# Output of a DFT surrogate for materials that may not exist (not simulated directly)

crystal  space group  system  method  E_f [eV]
Sc2PaTa8W7C16  P-6  neutral missing C atom, C-rich  ML-DFT (r2SCAN)  0.4
Sc4AsPS2  P2/m  neutral missing S atom, S-rich  ML-DFT (r2SCAN)  4.6
TiTa2VC2  P3m1  neutral missing Ta atom, Ta-rich  ML-DFT (r2SCAN)  4.6
Ba4As2O  I4mm  neutral missing Ba atom, Ba-rich  ML-r2SCAN+rVV10  3.5
BaPu4Te6O21  Pnma  neutral O vacancy, O-rich  ML-DFT (r2SCAN)  2.5
YRe2SiC  Cmcm  neutral Re vacancy, Re-rich  ML-DFT (r2SCAN)  2.4
Ho5NiPb3  P63/mcm  neutral Ni vacancy, Ni-rich  ML-DFT (r2SCAN)  0.6
In3BSb4  P-43m  neutral missing B atom, B-rich  ML-r2SCAN+rVV10  0.7